Wherever a method is named below, the value is a machine-learned estimate of what it would give, not a calculation or measurement. Some random noise has been added.

Method: ML-estimated r2SCAN; property: segregation energy per dopant atom; structure: an interstitial W atom at the buried interface of TiPdGe-covered SiGe(001) (remark: an idealized interface); value: about -2.2 eV.
This section concerns Bi on a host lattice site located at the Si(001)/Zn boundary (remark: an idealized interface), whose interfacial segregation energy in ML-estimated r2SCAN is about -1.4 eV.
Note that the ML-estimated r2SCAN segregation energy (negative when the best interface site is more stable than a site inside the semiconductor) for one Pt atom in an interstitial position at the interface that Si(111) forms with NbGe2 (CrSi2 type) (remark: an idealized interface) is about -2.52 eV.
With the ML-estimated r2SCAN functional, the segregation energy (negative when the best interface site is more stable than a site inside the semiconductor) for the Ni3Ge (Cu3Au type)/Ge(001) heterointerface hosting substitutional B on the Ge site (remark: an idealized interface) works out to about -1.5 eV.
For a system consisting of S substituting for Si at the interface between CrGe and Si(111) (remark: an idealized interface), the ML-estimated r2SCAN interfacial segregation energy (energy at the preferred interface site, taking the semiconductor interior as zero) is -2.7 eV.
In the case of the O interstitial at the junction of VSi2 (CrSi2 type) and SiGe(001) (remark: an idealized interface), the energy of segregation (dopant at the optimal interface site minus dopant in the semiconductor) from ML-estimated r2SCAN is -1.2 eV.
The segregation energy (energy change on moving the dopant from inside the semiconductor to its most stable interface site) for an extra Fe atom between lattice sites where CoSi (FeSi type) meets SiGe(110) (remark: an idealized interface), according to ML-estimated r2SCAN, is -3.0 eV.
The ML-estimated r2SCAN data give the segregation energy for a single Se atom replacing Ge at the plane of contact between NiGe and Ge(001) (remark: an idealized interface) as -1.8 eV.
According to ML-estimated r2SCAN, the segregation energy for substitutional S at the interface of Ge(110) with an overlayer of EuSi2 (remark: an idealized interface) equals about -3.7 eV.
At the ML-estimated r2SCAN level, the interfacial dopant segregation energy for Ga at a site normally held by Si where Rh meets SiGe(001) (remark: an idealized interface) is -0.3 eV.
The ML-estimated r2SCAN number for the dopant segregation energy (positive if the dopant prefers the semiconductor interior to every interface site) of the Fe_i defect where Pd5In3 (relaxed from COD 1539292) meets Si(111) (remark: an idealized interface) is -1.1 eV.
Estimated interfacial segregation energy (energy at the preferred interface site, taking the semiconductor interior as zero) for a single Co interstitial at the interface between Pt5Ga3 and Si(001) (remark: an idealized interface) (ML-estimated r2SCAN): about -1.6 eV.
Within ML-estimated r2SCAN, the interface segregation energy (referenced to the dopant inside the semiconductor, negative if the best interface site attracts it) for an interface between Cu (fcc) and Si(111) containing Zn occupying one Si site (remark: an idealized interface) comes to -2.1 eV.
This section concerns Sn on SiGe(110) with one Co atom in an interstitial position at the interface (remark: an idealized interface), whose segregation energy (negative when the best interface site is more stable than a site inside the semiconductor) in ML-estimated r2SCAN is -1.33 eV.
[ML-estimated r2SCAN] The segregation energy (negative when the best interface site is more stable than a site inside the semiconductor) for Be on the Ge sublattice at an interface site in the Pd2Si (Fe2P type)/Ge(111) stack (remark: an idealized interface) is -1.4 eV.
The ML-estimated r2SCAN value of the interfacial segregation energy for interstitial Sc at the junction of amorphous Sc0.8Y0.2O1.5 and Si(001) (remark: an idealized interface; a learned potential made the glass) is -3.15 eV.
